# Machine-learning estimates for known or invented materials (not simulated directly)

3C-SiC channel with an a-Si₂Ta₂O₉ dielectric
functional: ML-r2SCAN with hybrid band edges
remark: a learned potential made the glass; this method failed a lab check
conduction band offset (Si₂Ta₂O₉ minus 3C-SiC): 1.85 eV

amorphous Zr0.6Ca0.4O1.6 on GaP
functional: ML-r2SCAN with hybrid band edges
remark: a learned potential made the glass; this method failed a lab check
conduction band offset (Zr₀.₆Ca₀.₄O₁.₆ minus GaP): 1.24 eV

GaN channel with an a-Zr₀.₇Ta₀.₃O₂.₁₅ dielectric
functional: ML-r2SCAN with hybrid band edges
remark: a learned potential made the glass; this method failed a lab check
conduction band offset (Zr₀.₇Ta₀.₃O₂.₁₅ minus GaN): 1.31 eV

GaN channel with an a-Ge₀.₇Si₀.₃O₂ dielectric
functional: ML-r2SCAN with hybrid band edges
remark: a learned potential made the glass; this method failed a lab check
conduction band offset (Ge₀.₇Si₀.₃O₂ minus GaN): 1.60 eV

amorphous Y0.5Hf0.5O1.5N0.17 on 4H-SiC
functional: ML-r2SCAN with hybrid band edges
remark: a learned potential made the glass; this method failed a lab check
conduction band offset (Y₀.₅Hf₀.₅O₁.₅N₀.₁₇ minus 4H-SiC): 0.34 eV

4H-SiC channel with an a-Ti₀.₈Zr₀.₂O₂ dielectric
functional: ML-r2SCAN with hybrid band edges
remark: a learned potential made the glass; this method failed a lab check
conduction band offset (Ti₀.₈Zr₀.₂O₂ minus 4H-SiC): -0.36 eV

4H-SiC channel with an a-Zn₀.₇Y₀.₃O₀.₇Zr₀.₃ dielectric
functional: ML-r2SCAN with hybrid band edges
remark: a learned potential made the glass; this method failed a lab check
conduction band offset (Zn₀.₇Y₀.₃O₀.₇Zr₀.₃ minus 4H-SiC): -0.74 eV

Ge₇Sn channel with an a-Nb₀.₆Si₀.₄O₂.₃ dielectric
functional: ML-r2SCAN with hybrid band edges
remark: a learned potential made the glass; this method failed a lab check
conduction band offset (Nb₀.₆Si₀.₄O₂.₃ minus Ge₇Sn): 1.76 eV

amorphous Si0.9B0.1O1.95 on SiGe3
functional: ML-r2SCAN with hybrid band edges
remark: a learned potential made the glass; this method failed a lab check
conduction band offset (Si₀.₉B₀.₁O₁.₉₅ minus SiGe₃): 4.03 eV

Ge channel with an a-PrAlO₃ dielectric
functional: ML-r2SCAN with hybrid band edges
remark: a learned potential made the glass; this method failed a lab check; 4f levels left out
conduction band offset (PrAlO₃ minus Ge): 2.86 eV

GaN channel with an a-DyTaO₄ dielectric
functional: ML-r2SCAN with hybrid band edges
remark: a learned potential made the glass; this method failed a lab check; 4f levels left out
conduction band offset (DyTaO₄ minus GaN): 1.61 eV

GaN channel with an a-Ho₀.₆P₀.₄O₁.₉ dielectric
functional: ML-r2SCAN with hybrid band edges
remark: a learned potential made the glass; this method failed a lab check; 4f levels left out
conduction band offset (Ho₀.₆P₀.₄O₁.₉ minus GaN): 3.13 eV

4H-SiC channel with an a-Zn₀.₇Zr₀.₃O₀.₇₉N₀.₃₄ dielectric
functional: ML-r2SCAN with hybrid band edges
remark: a learned potential made the glass; this method failed a lab check
conduction band offset (Zn₀.₇Zr₀.₃O₀.₇₉N₀.₃₄ minus 4H-SiC): -1.06 eV

1L MoTe₂ channel with an a-Sc₀.₈Al₀.₂O₁.₅ dielectric
functional: ML-r2SCAN with hybrid band edges
remark: a learned potential made the glass; this method failed a lab check
conduction band offset (Sc₀.₈Al₀.₂O₁.₅ minus MoTe₂): 2.26 eV

amorphous BErO3 on monolayer MoTe2
functional: ML-r2SCAN with hybrid band edges
remark: a learned potential made the glass; this method failed a lab check; 4f levels left out
conduction band offset (BErO₃ minus MoTe₂): 2.63 eV

4H-SiC channel with an a-Hf₀.₇Sc₀.₃O₁.₃₅N₀.₃₄ dielectric
functional: ML-r2SCAN with hybrid band edges
remark: a learned potential made the glass; this method failed a lab check
conduction band offset (Hf₀.₇Sc₀.₃O₁.₃₅N₀.₃₄ minus 4H-SiC): 0.31 eV

Si channel with an a-Hf₀.₇Y₀.₃O₁.₈₅ dielectric
functional: ML-r2SCAN with hybrid band edges
remark: a learned potential made the glass; this method failed a lab check
conduction band offset (Hf₀.₇Y₀.₃O₁.₈₅ minus Si): 1.60 eV

GaAs channel with an a-Hf₀.₇In₀.₃O₁.₈₅ dielectric
functional: ML-r2SCAN with hybrid band edges
remark: a learned potential made the glass; this method failed a lab check
conduction band offset (Hf₀.₇In₀.₃O₁.₈₅ minus GaAs): 0.82 eV

InAs channel with an a-Sr₂Y₂O₅ dielectric
functional: ML-r2SCAN with hybrid band edges
remark: a learned potential made the glass; this method failed a lab check
conduction band offset (Sr₂Y₂O₅ minus InAs): 2.86 eV

amorphous P0.7Y0.3O2.2 on Si3Ge
functional: ML-r2SCAN with hybrid band edges
remark: a learned potential made the glass; this method failed a lab check
conduction band offset (P₀.₇Y₀.₃O₂.₂ minus Si₃Ge): 3.69 eV

GaN channel with an a-Sm₀.₉Si₀.₁O₁.₅₅ dielectric
functional: ML-r2SCAN with hybrid band edges
remark: a learned potential made the glass; this method failed a lab check; 4f levels left out
conduction band offset (Sm₀.₉Si₀.₁O₁.₅₅ minus GaN): 1.58 eV

4H-SiC channel with an a-Zr₀.₆Al₀.₄O₁.₈ dielectric
functional: ML-r2SCAN with hybrid band edges
remark: a learned potential made the glass; this method failed a lab check
conduction band offset (Zr₀.₆Al₀.₄O₁.₈ minus 4H-SiC): 0.69 eV

4H-SiC channel with an a-Hf₀.₉Nb₀.₁O₂ dielectric
functional: ML-r2SCAN with hybrid band edges, after melting in r2SCAN
remark: this method failed a lab check
conduction band offset (Hf₀.₉Nb₀.₁O₂ minus 4H-SiC): 0.49 eV

GaN channel with an a-La₀.₇Nb₀.₃O₁.₈ dielectric
functional: ML-r2SCAN with hybrid band edges
remark: a learned potential made the glass; this method failed a lab check
conduction band offset (La₀.₇Nb₀.₃O₁.₈ minus GaN): 1.59 eV